Machine-learning estimates, not calculations

We ran ML-predicted hybrid DFT (HSE06) on the complex formed by the Ga vacancy and Be at an interstitial site in zincblende GaP (remark: shallow levels aren't counted) and found that its transition level above valence band (0/-1) is 0.24 eV.
We ran surrogate hybrid DFT (HSE06) on the complex formed by a F-on-Ge substitution and K at an interstitial site in zincblende Si0.5Ge0.5 in F-43m (alloy in an ordered configuration) (remark: shallow levels aren't counted) and found that its transition level above valence band (-1/-2) is 1.08 eV.
When the complex formed by a Ge-on-Al substitution and a Sn-on-Al substitution in alpha-Al2O3 in R-3c is calculated with ML-hybrid DFT (HSE06) (remark: shallow levels aren't counted), the transition level above valence band (+2/0) is 4.99 eV.
We ran ML-hybrid DFT (HSE06) on the complex formed by an Ag-on-Al substitution and the Al vacancy in wurtzite AlN (remark: shallow levels aren't counted) and found that its transition level above valence band (+1/0) is 1.1 eV.
We ran estimated hybrid DFT (HSE06) on the complex formed by a Mn-on-Zr substitution and K at an interstitial site in ordered Hf0.5Zr0.5O2 in Pc (alloy in an ordered configuration) (remark: shallow levels aren't counted) and found that its transition level above valence band (-1/-2) is 4.36 eV.
We ran ML-predicted hybrid DFT (HSE06) on S on O's site next to interstitial H in cubic Y2O3 in Ia-3 (remark: shallow levels aren't counted) and found that its transition level above valence band (+1/-1) is 3.58 eV.
When the complex formed by a N-on-O substitution and N at an interstitial site in monoclinic HfO2 is calculated with estimated hybrid DFT (HSE06) (remark: shallow levels aren't counted), the transition level above valence band (+2/+1) is 2.11 eV.
When the complex formed by an I-on-P substitution and a P-on-In antisite defect in cubic InP in F-43m is calculated with surrogate hybrid DFT (HSE06) (remark: shallow levels aren't counted), the transition level above valence band (+2/0) is 1.19 eV.
When the complex formed by a Na-on-Ga substitution and a Zn-on-Ga antisite defect in ZnGaInO4 in P2/m (alloy in an ordered configuration) is calculated with surrogate hybrid DFT (HSE06) (remark: shallow levels aren't counted), the transition level above valence band (+1/0) is 0.26 eV.
When P on Si's site next to Te on O's site in alpha-quartz SiO2 in P3221 is calculated with ML-predicted hybrid DFT (HSE06) (remark: shallow levels aren't counted), the transition level above valence band (+2/+1) is 0.46 eV.
When the complex formed by an Al-on-Zr substitution and a Na-on-Zr substitution in monoclinic ZrO2 is calculated with surrogate hybrid DFT (HSE06) (remark: shallow levels aren't counted), the transition level above valence band (-2/-4) is 2.17 eV.
When the complex formed by a Se-on-O substitution and Fe at an interstitial site in tetragonal rutile SnO2 is calculated with ML-estimated hybrid DFT (HSE06) (remark: shallow levels aren't counted), the transition level above valence band (+2/+1) is 1.99 eV.